Machine-learning estimates, not calculations

monoclinic HfO2, Na on the Hf sublattice with one Ta atom in place of a host Hf atom as its nearest neighbour | surrogate HSE06 | binding energy of the +1 complex 0.18 eV
rutile GeO2 in P42/mnm, Ga-on-Ge substitution as a nearest neighbour of one Ga atom in place of a host Ge atom | ML-HSE06 | charge-conserving binding energy for Ga_Ge(-1) + Ga_Ge(0) → Ga_Ge–Ga_Ge(-1) 0.23 eV
c-Si, Cl replacing a Si atom next to a Na atom at an interstitial site | surrogate HSE06 (remark: shallow levels aren't counted) | +1/0 thermodynamic level (from VBM) 0.85 eV
wurtzite AlN in P63mc, Sb on Al's site next to Sc on Al's site | ML-predicted HSE06 (remark: shallow levels aren't counted) | transition level above valence band (0/-1) 5.2 eV
Si2N2O in Cmc21, Cr_i interstitial beside carbon replacing a nitrogen atom | ML-predicted HSE06 | charge-conserving binding energy for C_N(-1) + Cr_i(+1) → C_N–Cr_i(0) 1.67 eV
SiC, Mn interstitial in the -1 charge state, 4H | ML-estimated HSE06 | kinetic barrier to long-range diffusion 2.45 eV
sphalerite ZnTe, Si_Zn-H_i pair | ML-predicted HSE06 (remark: shallow levels aren't counted) | +1/-1 level relative to the VBM 1.65 eV
wurtzite GaN in P63mc, nearest-neighbour configuration of F at an interstitial site and substitutional Mo on the Ga site | ML-HSE06 (remark: shallow levels aren't counted) | E(+1/0) − E_VBM 1.96 eV
zinc-blende InP in F-43m, complex of arsenic at an indium site and substitutional cadmium on the indium sublattice | ML-HSE06 | complex binding energy, As_In(0) + Cd_In(-1) → As_In–Cd_In(-1) 0.1 eV
β-Ga2O3 in C2/m, C-on-O substitution and C substituting for Ga side by side | ML-estimated HSE06 (remark: shallow levels aren't counted) | transition level below conduction band (+1/0) 0.99 eV
α-Al2O3, Fe substituting for Al paired with an Y atom occupying an Al site | ML-HSE06 (remark: shallow levels aren't counted) | (-1/-2) level measured from the valence band maximum 7.35 eV
baddeleyite (ZrO2), nearest-neighbor pair of silicon at a zirconium site and sulfur at an oxygen site | ML-HSE06 (remark: shallow levels aren't counted) | +6/+4 transition level relative to the CBM (downward) 4.41 eV
α-quartz SiO2, Fe_i-Si_i complex | ML-predicted HSE06 | stabilization energy of the pair in Fe_i(+1) + Si_i(+2) → Fe_i–Si_i(+3) -1.76 eV
anatase TiO2 in I41/amd, Si on Ti's site next to Te on O's site | ML-estimated HSE06 | binding energy (positive if they attract) (Si_Ti(0) + Te_O(+4) → Si_Ti–Te_O(+4)) 1.14 eV
HfZrO4 in Pc, complex of Li occupying one Zr site and the Ba_Hf substitutional defect at nearest-neighbour separation, an ordered alloy | ML-predicted HSE06 (remark: shallow levels aren't counted) | ε(0/-1) referenced to the valence band edge 1.09 eV
zinc-blende GaP, nearest-neighbor pair of Sr at a Ga site and As at a Ga site | ML-HSE06 (remark: shallow levels aren't counted) | E(+1/0) − E_VBM 1.17 eV